Q: What does ML-r2SCAN+rVV10 with HSE06 band edges give for SrSnO3(010)/Ba2ZrS4(101)?
A: The valence band offset ΔEv (positive if lower in Ba2ZrS4) is -1.96 eV.

Task: estimate the ML-r2SCAN result for Cr2Ru3N (P-6m2).
Answer: shear modulus μ 174 GPa

Task: estimate the ML-r2SCAN result for Sc in Al at 550 K.
Answer: free energy of grain boundary segregation -0.38 eV

Task: estimate the ML-r2SCAN result for a (110)-oriented AuB4Mn2 surface (Immm).
Answer: WF 4.95 eV

Task: estimate the ML-HSE06 result for PtAg6Ga2O8 (Fm-3m).
Answer: estimated energy gap 1.33 eV

Q: What does ML-r2SCAN+U and HSE06 give for CrF5Ra (P2_12_12_1)?
A: The ε(0) is 7.9.

Q: What does ML-RPBE give for a (01-12)-oriented Cr4GeS8 surface (R3m)?
A: The N adsorption energy (RPBE) is 1.13 eV.

Q: What does ML-r2SCAN give for C3Mn2Na2O9 (Amm2)?
A: The ε(0) is 8.0.